1. Er2Na2B2SeO10 (space group P2_1/c), V_O defect, under the most favorable growth conditions for the defect: ML-r2SCAN with HSE06 band edges (remark: further charges may be stable) defect formation energy E^f for a mid-gap Fermi level 1.69 eV